Predictions of a model fitted to DFT for known or invented materials (not first-principles results).

When rhombohedral ordered Cs0.5Rb0.5F in No. 148 is calculated with ML-r2SCAN, quasi-harmonic to first order, the r2SCAN-calculated average linear thermal expansivity at T = 300 K is 30.2 ppm/°C. We ran ML-r2SCAN meta-GGA on V5S8 in C2/m and found that its orientation-averaged linear expansion coefficient α(300 K) is 11.6 ppm/°C. We ran ML-r2SCAN+rVV10, quasi-harmonic to first order on tetragonal As4B4CdS in No. 89 and found that its r2SCAN-calculated average linear thermal expansivity at T = 300 K is 5.3 ppm/°C. When Zr10In3Sn3 in P-62m is calculated with ML-r2SCAN+rVV10, quasi-harmonic to first order, the r2SCAN-calculated average linear thermal expansivity at T = 300 K is 7.9 ppm/°C. We ran ML-r2SCAN, quasi-harmonic to first order on monoclinic Ba16GaP4Pt in No. 12 and found that its r2SCAN-calculated average linear thermal expansivity at T = 300 K is 16.5 ppm/°C. We ran ML-r2SCAN, quasi-harmonic to first order on tetragonal Fe4Y in No. 127 and found that its r2SCAN-calculated average linear thermal expansivity at T = 300 K is 11.2 ppm/°C. When orthorhombic BCo5Ge8Ni4 in No. 63 is calculated with ML-r2SCAN meta-GGA, the orientation-averaged linear expansion coefficient α(300 K) is 11.3 ppm/°C. We ran ML-r2SCAN meta-GGA on tetragonal ordered Al0.5Ga0.5P in No. 115 and found that its orientation-averaged linear expansion coefficient α(300 K) is 4.3 ppm/°C. When tetragonal CaSnTi in No. 129 is calculated with ML-r2SCAN+rVV10, quasi-harmonic to first order, the r2SCAN-calculated average linear thermal expansivity at T = 300 K is 12.0 ppm/°C. When Rh3Ge in Pm-3n is calculated with ML-r2SCAN, quasi-harmonic to first order, the r2SCAN-calculated average linear thermal expansivity at T = 300 K is 10.5 ppm/°C. When C10H4Fe2O7S in P-1 is calculated with ML-r2SCAN meta-GGA, the orientation-averaged linear expansion coefficient α(300 K) is 17.3 ppm/°C. We ran ML-r2SCAN, quasi-harmonic to first order on Cs3HSe2O8 in C2/m and found that its r2SCAN-calculated average linear thermal expansivity at T = 300 K is 27.1 ppm/°C. We ran ML-r2SCAN meta-GGA on Zr3Mn2Fe3Si4C in Pnma and found that its orientation-averaged linear expansion coefficient α(300 K) is 8.4 ppm/°C. We ran ML-r2SCAN, quasi-harmonic to first order on TiVGaW2O12 in P63mc and found that its r2SCAN-calculated average linear thermal expansivity at T = 300 K is 4.9 ppm/°C. When orthorhombic CH5MnO4P in No. 36 is calculated with ML-r2SCAN meta-GGA, the orientation-averaged linear expansion coefficient α(300 K) is 15.0 ppm/°C. When TaW3Ga2C2 in P3m1 is calculated with ML-r2SCAN, quasi-harmonic to first order, the r2SCAN-calculated average linear thermal expansivity at T = 300 K is 7.1 ppm/°C. When trigonal Bi2GeIn2Ni20P4 in No. 162 is calculated with ML-r2SCAN meta-GGA, the orientation-averaged linear expansion coefficient α(300 K) is 13.1 ppm/°C. When tetragonal Cu8Si in No. 139 is calculated with ML-r2SCAN, quasi-harmonic to first order, the r2SCAN-calculated average linear thermal expansivity at T = 300 K is 15.7 ppm/°C. We ran ML-r2SCAN, quasi-harmonic to first order on trigonal B2Ca7 in No. 164 and found that its r2SCAN-calculated average linear thermal expansivity at T = 300 K is 17.6 ppm/°C. We ran ML-r2SCAN, quasi-harmonic to first order on hexagonal InSbZr2 in No. 194 and found that its r2SCAN-calculated average linear thermal expansivity at T = 300 K is 9.0 ppm/°C. We ran ML-r2SCAN meta-GGA on monoclinic BiCu5Gd3O11Sc in No. 13 and found that its orientation-averaged linear expansion coefficient α(300 K) is 5.2 ppm/°C. We ran ML-r2SCAN, quasi-harmonic to first order on WSb2O6 in C2/m and found that its r2SCAN-calculated average linear thermal expansivity at T = 300 K is 11.3 ppm/°C. We ran ML-r2SCAN meta-GGA on orthorhombic MoO5Zr in No. 62 and found that its orientation-averaged linear expansion coefficient α(300 K) is 2.7 ppm/°C. We ran ML-r2SCAN+rVV10, quasi-harmonic to first order on Ca3Al3AgGe in P-3m1 and found that its r2SCAN-calculated average linear thermal expansivity at T = 300 K is 15.5 ppm/°C. When PdZrN2 in P4/mmm is calculated with ML-r2SCAN, quasi-harmonic to first order, the r2SCAN-calculated average linear thermal expansivity at T = 300 K is 8.4 ppm/°C. We ran ML-r2SCAN, quasi-harmonic to first order on monoclinic ordered Ti0.5Hf0.5O2 in No. 10 and found that its r2SCAN-calculated average linear thermal expansivity at T = 300 K is 6.6 ppm/°C. We ran ML-r2SCAN, quasi-harmonic to first order on rhombohedral F5H2O7Y7 in No. 146 and found that its r2SCAN-calculated average linear thermal expansivity at T = 300 K is 10.2 ppm/°C. We ran ML-r2SCAN meta-GGA on BiAlO3 in R3m and found that its orientation-averaged linear expansion coefficient α(300 K) is 8.4 ppm/°C. We ran ML-r2SCAN meta-GGA on damiaoite (In2Pt) and found that its orientation-averaged linear expansion coefficient α(300 K) is 12.0 ppm/°C. When monoclinic CuO3Pt in No. 9 is calculated with ML-r2SCAN meta-GGA, the orientation-averaged linear expansion coefficient α(300 K) is 6.0 ppm/°C. We ran ML-r2SCAN+rVV10, quasi-harmonic to first order on monoclinic Ca5Cu3Ru2Sn15 in No. 8 and found that its r2SCAN-calculated average linear thermal expansivity at T = 300 K is 14.6 ppm/°C. We ran ML-r2SCAN meta-GGA on tetragonal Cd4H5Na7Rh in No. 87 and found that its orientation-averaged linear expansion coefficient α(300 K) is 30.7 ppm/°C.